* Ba4MgSi2N6 in Fddd, V_Mg defect: ML-DD-RSH-CAM (remark: further charges may be stable) trap level Et − Ev (−/0) 1.17 eV
* Tb5Sc5Al3Zn3C2 in C222: ML-DFT-PBEsol formation enthalpy -0.44 eV atom⁻¹
* ZnSeGe4·5H2O in P-1: ML-r2SCAN+U+rVV10 effective mass (holes) 2.56 mₑ
* Ti3Zr3N7 in R3: ML-DFT-PBEsol bulk modulus K 250 GPa